Estimated by a model fitted to DFT

compound  method  remark  work of separation [J m-2]
Pm-3m NbO(100) on Fm-3m Ba2MgWO6(100)  ML-estimated r2SCAN+rVV10  this method failed a lab check: work of separation  4.1
hexagonal Ru7B3 (0001) on top of hexagonal ZrTe (11-20)  ML-estimated r2SCAN+rVV10  -  3.5
cubic Cr (111) on top of hexagonal CdSe (0001)A  ML-estimated r2SCAN+rVV10  this method failed a lab check: work of separation  1.7
cubic LiBr (100) on top of cubic InAs (100)  ML-estimated r2SCAN+rVV10  -  0.3
hexagonal WS2 (0001) on top of orthorhombic ZnAs (010)  ML-estimated r2SCAN+rVV10  -  0.3
cubic ZrIr3 (100) on top of orthorhombic Ca2Si (001)  ML-estimated r2SCAN+rVV10  this method failed a lab check: work of separation  3.7
tetragonal Tb2O2Te (101) on top of trigonal MgBr2 (0001)  ML-estimated r2SCAN+rVV10  -  0.4
P63/mmc Zr2InN(0001) on Fm-3m ZrC(100)  ML-estimated r2SCAN+rVV10  -  3.3
tetragonal ZnGa2Se4 (100) on top of tetragonal TmOI (001)  ML-estimated r2SCAN+rVV10  -  0.1
cubic Bi2Ru2O7 (111) on top of trigonal CaMg2Bi2 (0001)  ML-estimated r2SCAN+rVV10  this method failed a lab check: work of separation  1.5
hexagonal YSi2 (10-10) on top of tetragonal IrO2 (110)  ML-estimated r2SCAN+rVV10  -  3.3
P-3m1 Ta2C(10-10) on Fddd Ag2SO4(111)  ML-estimated r2SCAN+rVV10  this method failed a lab check: work of separation  3
Pm-3m NdHg(111) on Immm Nb3B4(001)  ML-estimated r2SCAN+rVV10  -  2.8
Li(110) on Ta-ended TaN(10−11) (tungsten carbide structure)  ML-estimated r2SCAN+rVV10  this method has passed no lab check, and failed one on pairs that react  2.1
P63mc BeO(11-20) on P63mc CdSe(10-10)  ML-estimated r2SCAN+rVV10  -  0.3
rhombohedral NaInSe2 (01-12) on top of rhombohedral KErS2 (10-11)  ML-estimated r2SCAN+rVV10  -  0.6
Mg (0001)/tetragonal zirconia-structured ZrO2 (001) stack  ML-estimated r2SCAN+rVV10  this method failed a lab check: a work of adhesion's change between two substrates  1
cubic NbRh3 (100) on top of orthorhombic Na2S5 (011)  ML-estimated r2SCAN+rVV10  this method failed a lab check: work of separation  3.2
Pm-3m PrMg(100) on Fd-3m HfMo2(111)  ML-estimated r2SCAN+rVV10  -  3.3
hexagonal TiB2 (0001) on top of cubic Na (110)  ML-estimated r2SCAN+rVV10  -  1.9
rhombohedral Ba3P2O8 (0001) on top of orthorhombic BeSiN2 (100)  ML-estimated r2SCAN+rVV10  -  1.5
La (111)/KCl (001) stack  ML-estimated r2SCAN+rVV10  this method failed a lab check: a work of adhesion's change between two substrates  0.4
hexagonal TaB2 (10-11) on top of cubic MgRh2O4 (110)  ML-estimated r2SCAN+rVV10  this method failed a lab check: work of separation  3.2
cubic Ta (100) on top of orthorhombic TaB (010)  ML-estimated r2SCAN+rVV10  -  7.1
Fm-3m Cu(100) on Pm-3n Nb3Au(111)  ML-estimated r2SCAN+rVV10  -  3.5
monoclinic ZrMo2O8 (11-1) on top of monoclinic Ta2O5 (111)  ML-estimated r2SCAN+rVV10  -  1.2
tetragonal Ba2CaWO6 (110) on top of tetragonal Ba2SnO4 (001)  ML-estimated r2SCAN+rVV10  -  2.1
tetragonal Hf3Ge2 (100) on top of cubic ThRh3 (100)  ML-estimated r2SCAN+rVV10  -  5.3
tetragonal CuMnAs (100) on top of cubic LaRh2 (100)  ML-estimated r2SCAN+rVV10  -  2.9
cubic MgCu2 (111) on top of hexagonal Nd (0001)  ML-estimated r2SCAN+rVV10  -  2.4
tetragonal Ga2AsP (100) [zincblende (110)] on top of tetragonal CuBSe2 (101)  ML-estimated r2SCAN+rVV10  -  1.1
hexagonal Hf5Si3 (0001) on top of orthorhombic FeAs2 (010)  ML-estimated r2SCAN+rVV10  this method failed a lab check: work of separation  3.1